According to ML-r2SCAN+U, monoclinic Ca2NiIO6 [P21/c] has a C13 of 90 GPa. At the ML-r2SCAN+U+rVV10 level, monoclinic Gd2BiCl8 [C2/c] shows a frequency of the highest phonon mode of 273 cm⁻¹.